Estimated by a model fitted to DFT

| formula | symmetry | system | method | remark | result |
|---|---|---|---|---|---|
| zinc-blende GaAs | F-43m | complex of one Y atom in place of a host Ga atom and the Ti_Ga substitutional defect at nearest-neighbour separation | surrogate HSE06 | shallow levels aren't counted | +1/0 level relative to the VBM 0.72 eV |
| CaF2 | Fm-3m | Cr_i-Cu_i pair | ML-HSE06 | shallow levels aren't counted | thermodynamic +4/+3 level above the valence band 2.63 eV |
| 4H-SiC | - | Cl on C's site next to interstitial K | estimated HSE06 | shallow levels aren't counted | transition level for 0/-1 relative to the VBM 3.11 eV |
| baddeleyite-type HfO2 | - | single Re atom replacing Hf with In at a site normally held by Hf as its nearest neighbour | ML-HSE06 | shallow levels aren't counted | +2/+1 thermodynamic level (from VBM) 2.12 eV |
| diamond cubic Si | Fd-3m | 1NN complex of the K interstitial with Se substituting for Si | ML-HSE06 | shallow levels aren't counted | transition level above valence band (+3/+2) 0.01 eV |
| zinc-blende InP | - | As_P substitution paired with a V_In vacancy | surrogate HSE06 | shallow levels aren't counted | -1/-2 ionization level above the VBM 0.83 eV |
| m-ZrO2 | - | O_i interstitial beside Al at a Zr site | ML-estimated HSE06 | shallow levels aren't counted | 0/-1 thermodynamic level (from VBM) 1.52 eV |
| rhombohedral LaAlO3 | - | nearest-neighbor pair of a V_La vacancy and zirconium replacing an aluminum atom | ML-estimated HSE06 | shallow levels aren't counted | E(+1/0) − E_VBM 0.36 eV |
| α-GaN | - | vacant Ga site beside the Ga vacancy | ML-predicted HSE06 | shallow levels aren't counted | ε(-1/-2) referenced to the valence band edge 1.7 eV |
| α-Al2O3 | - | calcium in place of one aluminum atom paired with a hafnium atom occupying an aluminum site | ML-HSE06 | shallow levels aren't counted | +1/0 charge-state transition energy above the VBM 0.67 eV |
| h-BN | P63/mmc | nearest-neighbour configuration of one F atom in place of a host N atom and the Si-on-B substitution | ML-estimated HSE06 | shallow levels aren't counted | (0/-1) level measured from the valence band maximum 4.07 eV |
| sinoite (Si2N2O) | - | 1NN complex of the Ta_Si substitutional defect with the As_N substitutional defect | ML-estimated HSE06 | shallow levels aren't counted | +2/+1 level, VBM-referenced 0.55 eV |
| β-Si3N4 | - | Be_Si-Cd_Si pair | ML-estimated HSE06 | shallow levels aren't counted | transition level above valence band (0/-1) 0.9 eV |
| rutile TiO2 | - | Ba atom occupying a Ti site paired with a Co atom at an interstitial site | surrogate HSE06 | shallow levels aren't counted | -1/-2 level relative to the VBM 3.14 eV |
| diamond-cubic Ge | Fd-3m | extra, interstitial O atom beside Co at a Ge site | estimated HSE06 | shallow levels aren't counted | 0/-1 thermodynamic level (from VBM) 0.44 eV |
| wurtzite AlN | - | one Si atom in place of a host N atom and one Be atom in an interstitial position side by side | ML-HSE06 | shallow levels aren't counted | ε(+2/+1) − E_V 1.1 eV |
| zinc-blende SiGe | - | substitutional Cu on the Si sublattice paired with Ga at a Si site, an ordered alloy | ML-HSE06 | shallow levels aren't counted | thermodynamic charge transition level (0/-1) from the valence band 0.14 eV |
| Hf0.5Zr0.5O2 in hafnia's polar orthorhombic form, with Hf and Zr in alternate (001) planes | - | W on Hf's site next to a vacancy of Hf | ML-predicted HSE06 | shallow levels aren't counted | -7/-8 ionization level above the VBM 5.53 eV |
| tetragonal GeO2 | - | complex of the Ge vacancy and Cl substituting for O at nearest-neighbour separation | estimated HSE06 | shallow levels aren't counted | -2/-3 charge-state transition energy above the VBM 1.94 eV |